Estimates, from a fitted model

For each compound: ML-estimated thermal conductivity [W/(m K)]; ML-estimated Debye temperature [K]; ML-estimated volume per atom [Å³]
Bi1 O3 Tl1 | 1.18, 237, 15.20
Co4 O13 Sm6 | 2.62, 377, 12.72
Sn(Cr3S4)2 | 1.73, 343, 17.14
Ba1 Mo1 S3 | 1.16, 256, 22.8
europium disilicate | 4.99, 429, 12.97
SrEr2Se4 | 1.64, 228, 26.9
Pt2SiO4 | 15.0, 382, 11.28
ordered Cd2Si0.25Sn0.75 | 16.6, 187, 24.7
CaTiGeSe5 (P21/c) | 0.81, 229, 24.4
Co1 Hf2 S4 | 2.21, 301, 18.81
Ga1 La3 O6 | 2.80, 381, 15.77
K1 Se2 Zn2 | 1.56, 220, 24.7
Sn3Mo0.4W0.6O6 (C2/c) | 1.97, 213, 16.84
Cs1 In1 O8 Si3 | 2.17, 429, 15.08
Na4Lu3AlS8 | 1.89, 298, 21.3
Ag6 C3 Dy1 O9 | 0.85, 246, 13.24
Pb0.6Sn0.4ICl | 0.424, 125, 31.9
Br3 Cr2 Cs3 I6 | 0.422, 114, 38.2
Al2 Ba1 Ge3 S6 Se2 | 0.83, 246, 24.9
LiY0.57Lu0.43F4 | 4.22, 393, 11.81
Ag4SnSe4 | 0.233, 143, 24.3
Bi1 Ir1 Zr1 | 6.5, 253, 21.6
monoclinic As1 La2 S2 (C2/m) | 3.68, 264, 26.0
Si0.06Ga1.94Pd5 | 32.5, 306, 14.50
As12 Cd6 Eu11 | 1.31, 222, 26.9
Fe1 In1 Te3 | 1.24, 165, 28.8
SnO0.1Se0.9 | 1.00, 190, 26.3
Ni2 O1 | 23.9, 391, 10.00
LiBr0.98Cl0.02 | 1.51, 258, 20.9
Cl7 Cs5 Pb1 | 0.334, 123, 38.7
O4 Pt3 Y1 | 11.4, 316, 12.55
Li1 Se3 | 1.33, 198, 22.9